Q: What does ML-DFT-r2SCAN give for Sr2LuRuO6 double perovskite (calculated at 300 K)?
A: The frequency at 50% cumulative lattice thermal conductivity is 59.3 1/cm.

Q: What does ML-DFT-r2SCAN give for YZn3 in Cmcm?
A: The Im ε_inter at ħω = 5 eV is 7.41.